{"compound": "TlS3Br", "space_group": "P-1", "system": "neutral S vacancy defect (Vac_S), sulfur chemical potential at its upper limit", "method": "ML-r²SCAN+rVV10", "formation energy E_f [eV]": 0.37}
{"compound": "Pnma Cd2GeAs4(100) on Fm-3m GdP(100)", "method": "ML-r²SCAN+rVV10", "remark": "this method failed a lab check", "work of interfacial separation [J/m2]": 0.77}
{"compound": "cesium rubidium cadmium antimonide CsRbCd2Sb2", "space_group": "P-3m1", "method": "ML-r²SCAN+rVV10", "average electron effective mass [m_0]": 0.081}
{"compound": "Fm-3m Au(111) on Pm-3m ErMg(110)", "method": "ML-r²SCAN+rVV10", "remark": "this method failed a lab check", "work of interfacial separation [J/m2]": 3.37}
{"compound": "SbOSe", "space_group": "C2", "method": "ML-r²SCAN+rVV10", "bulk modulus [GPa]": 26.7}
{"compound": "HfAu2Zn", "space_group": "P63/mmc", "method": "ML-r²SCAN", "intrinsic resistivity at 300 K [micro-ohm cm]": 39.4}
{"compound": "SnTe(100) covered by TiAl3(001)", "method": "ML-r²SCAN+rVV10 with HSE06 band edges", "remark": "this method failed a lab check", "n-SBH [eV]": 0.33}
{"compound": "In3Te2S2", "space_group": "C2/m", "method": "ML-r²SCAN", "estimated electronic band gap [eV]": 0.00}
{"compound": "AlAgGeSe4", "space_group": "I-4", "method": "ML-HSE06", "estimated electronic band gap [eV]": 2.46}
{"compound": "intermetallic Ti2Pd6Pt", "space_group": "P63cm", "method": "ML-r²SCAN", "bulk modulus [GPa]": 197}
{"compound": "CaPoTe3Pt21", "space_group": "P42/mmc", "method": "ML-HSEsol", "estimated electronic band gap [eV]": 0.00}
{"compound": "barium zinc oxide Ba2Zn3O5", "space_group": "Amm2", "method": "ML-r²SCAN", "bulk modulus [GPa]": 96}
{"compound": "zinc bismuth antimonide ZnBiSb", "space_group": "Pa-3", "method": "ML-PBEsol + SOC", "intrinsic resistivity at 300 K [micro-ohm cm]": 53}
{"compound": "hafnium zirconium nitride Hf2Zr2N3", "space_group": "C2/m", "method": "ML-r²SCAN", "estimated electronic band gap [eV]": 0.00}
{"compound": "YPSe3S", "space_group": "P-1", "system": "As-on-Se substitution (As_Se)", "method": "ML-r²SCAN+rVV10 with HSE06 band edges", "remark": "further charges may be stable", "(0/-) defect level above the top of the valence band [eV]": 1.27}
{"compound": "Ba6Ta2NbCo3O18", "space_group": "C2/c", "method": "ML-r²SCAN", "average lattice thermal conductivity κL at 300 K without isotope scattering (Boltzmann transport equation, r2SCAN) [W m⁻¹ K⁻¹]": 3.3}
{"compound": "Si0.46875Ge0.53125/Si0.9375Sn0.0625 on In0.75Al0.25P(110)", "method": "ML-HSE06 + SOC", "remark": "this method failed a lab check", "electron barrier from Si0.46875Ge0.53125 into Si0.9375Sn0.0625 [eV]": -0.12}
{"compound": "B12H13NO3RuSi", "space_group": "P3m1", "method": "ML-r²SCAN+rVV10", "effective mass of holes [m_0]": 12.7}
{"compound": "cubic C(100) on top of MgMoN2(0001)", "method": "ML-r²SCAN+rVV10", "remark": "this method failed a lab check", "work of interfacial separation [J/m2]": 2.43}
{"compound": "nickel cobalt titanium oxide NiCo3Ti4O12", "space_group": "C2/m", "method": "ML-HSE06, on the structure from r²SCAN+U", "ion-clamped dielectric constant": 5.27}
{"compound": "film of IrGa on CdSe(0001)", "method": "ML-r²SCAN", "γ_int [J/m2]": 0.69}
{"compound": "calcium nickel tin oxide Ca47NiSn16O16", "space_group": "Fmm2", "method": "ML-HSE06", "estimated electronic band gap [eV]": 0.37}
{"compound": "yttrium manganese nickel germanide Y6Mn2Ni3Ge4", "space_group": "Cmm2", "method": "ML-r²SCAN", "plasma frequency ωp [eV]": 1.69}
{"compound": "Si–As–Se–S glass (13 at.% Si, 28 at.% As, 34 at.% Se and 25 at.% S)", "method": "ML-HSE06", "remark": "a learned potential made the glass", "estimated Eg excluding tail states [eV]": 2.62}
{"compound": "Co4In13Mg9YSr3", "space_group": "F-43m", "method": "ML-r²SCAN", "bulk modulus [GPa]": 51.9}
{"compound": "antimony(III) oxide fluoride", "space_group": "Pnma", "system": "Sn-on-Sb substitution (Sn_Sb), in the growth limit that most favours this defect", "method": "ML-r²SCAN+rVV10 with HSE06 band edges", "remark": "further charges may be stable", "formation energy with the Fermi level at midgap [eV]": 0.81}
{"compound": "tantalum oxide Ta11O4", "space_group": "P21", "method": "ML-r²SCAN", "heat of formation [eV/atom]": -1.14}
{"compound": "Si-Al-Sc-O-N glass (cation ratio Si:Al:Sc = 68:22:10, N/(N+O) = 0.24)", "method": "ML-HSE06", "remark": "a learned potential made the glass", "estimated E_gap (incl. tail states) [eV]": 4.46}
{"compound": "β-gallia-structured Ga2O3(100) covered by NiAl(110)", "method": "ML-r²SCAN+rVV10", "remark": "this method failed a lab check", "work of separation (WoS) [J/m2]": 0.86}
{"compound": "B0.69Sr0.31Ox glass", "method": "ML-r²SCAN", "remark": "a learned potential made the glass", "εs": 7.38}
{"compound": "Cu2GeSe4(110) surface", "space_group": "I-42m", "method": "ML-r²SCAN+rVV10", "surface energy [J/m2]": 0.47}
{"compound": "amorphous Sn54Se46", "method": "an ML model of a learned potential", "ρ_mass [g/cm3]": 5.22}